# Values estimated by a neural network for materials that may not exist (not first-principles results)

Formula  Symmetry  System  Theory  Remark  Result
C₁₂H₁₄S₂O₃  P1̄  -  ML-r2SCAN+rVV10  -  hole mass 7 m_e
Ag₂Hf₃O₆(O₂)  P1̄  (001)-oriented surface  ML-r²SCAN  -  surface energy 0.8 J/m²
amorphous Nb₁₃W₈₇  -  -  ML-r²SCAN  a learned potential made the glass  formation energy 0.4 eV/atom
aluminum chromium gold carbide (AlCr₈AuC₆)  Cm  -  ML-r²SCAN  -  phonon-limited resistivity at 300 K 96 μΩ cm
dysprosium sulfide (Dy₃S₂)  R3̄m  (011̄5)-oriented surface  ML-RPBE  -  adsorption energy of H by RPBE -1.0 eV
CuZr3S6  P6322  neutral Cu vacancy, Cu-rich  ML-r²SCAN  -  formation energy 0.3 eV
BaSr₂Sb₃Ir₃  P6₃/mmc  -  ML-PBEsol  -  phonon-limited resistivity at 300 K 68 μΩ cm
In0.125Ga0.875As0.125Sb0.875/Al0.1875Ga0.8125Sb on InP(001)  -  -  ML-HSE06 + SOC  this method failed a lab check  hole barrier from the first layer into the second 0.0 eV
film of NaCl (100) [Fm3̄m] on CdP₂ (010) [Pna2₁], coincidence cell 3  -  -  ML-r2SCAN+rVV10 with HSE06 band edges  -  valence offset (film less substrate) -3.6 eV
Ca₅Al₂ intermetallic  P2₁/m  -  ML-r²SCAN  -  bulk modulus 27 GPa
amorphous Ca₀.₆₂La₀.₃₈O₁.₁₉  -  -  ML-r2SCAN+rVV10  a learned potential made the glass  Young's modulus 69 GPa
Ti₂RhGa intermetallic  Cmmm  (201)-oriented surface  ML-RPBE  -  adsorption energy of H by RPBE -0.8 eV
Lu₂B₄O₉(212) surface  P1̄  -  ML-r²SCAN  -  ionization energy 6.7 eV
mercury cadmium beryllium selenide (HgCd₂BeSe₄)  Pmn2₁  -  ML-r2SCAN+rVV10  -  mean lattice thermal conductivity with one isotope of each element at 300 K by the Boltzmann equation in r2SCAN 1.4 W/(m K)
HfTi₂Mn₃Ga₅Ag₁₀  P4/mmm  -  ML-r²SCAN  -  predicted band gap 0.0 eV
zinc nickel sulfide (Zn₃NiS₄)  Pm3̄m  -  ML-HSE06, on the structure from r2SCAN  -  electronic permittivity 8
amorphous Pb₀.₈₉Y₀.₁₁O₁.₀₅₅  -  -  ML-r2SCAN with HSE06's shift  a learned potential made the glass; this method failed a lab check  predicted Tauc gap 2.6 eV
Sc₃In on AlAs (001)  -  -  ML-r²SCAN  -  interface energy -0.8 J/m²
molybdenum sulfide (MoS₂)  R3m  nitrogen incorporated on the sulfur sublattice (NS)  ML-HSE06  further charges may be stable  transition level above valence band (0/-1) 0.1 eV
titanium tantalum oxide (TiTa₂O₇)  R3  -  ML-r²SCAN  -  electron effective mass 2.0 electron masses
barium lead zirconium oxide (BaPbZr₂O₆)  Pmc2₁  (120)-oriented surface  ML-r2SCAN+rVV10  -  surface energy 1.3 J/m²
silver phosphide (AgP₁₅)  P1̄  germanium incorporated on the phosphorus sublattice (GeP)  an ML model of the study of a defect (r2SCAN+rVV10, against HSE06's band edges)  further charges may be stable  defect's formation energy in mid-gap, under the growth that favours it 0.5 eV
Al  Fm-3m  dilute S solute  ML-r²SCAN  -  heat of solution from its element 0.8 eV
Ir (001) on a ZnF₂ (100) (rutile type) substrate  -  -  ML-r2SCAN+rVV10 with HSE06 band edges  -  electron barrier 2.4 eV
BaAu₂SiSe₄  I222  lithium interstitial (Liᵢ)  an ML model of the study of a defect (r2SCAN+rVV10, against HSE06's band edges)  further charges may be stable  defect's formation energy in mid-gap, under the growth that favours it 1.2 eV
NiBr₂ bilayer  -  -  ML-r2SCAN+rVV10  this method failed a lab check  work of separation 0.22 J/m²
HfN on F-terminated diamond(110)  -  -  ML-r2SCAN with HSE06 band edges  this method failed a lab check  electron barrier 0.8 eV
amorphous Ge67La27Ti6 oxynitride with 34% N  -  -  ML-r²SCAN  a learned potential made the glass  predicted gap with tail states 2.7 eV
TiIr₃ on diamond (111)  -  -  ML-r2SCAN with HSE06 band edges  this method failed a lab check  electron barrier 4.3 eV
amorphous TaSiTiOxNy (Ta:Si:Ti = 47:45:8, O:N = 61:39)  -  -  ML-r²SCAN  a learned potential made the glass  formation energy -2.1 eV/atom
amorphous In₀.₆₆Zn₀.₂W₀.₁₄O₁.₆₁  -  -  ML-r2SCAN+rVV10  a learned potential made the glass  density 6.8 g/cm³
Sn4SSe3  Pmn21  -  ML-r2SCAN+rVV10  -  predicted band gap 0.5 eV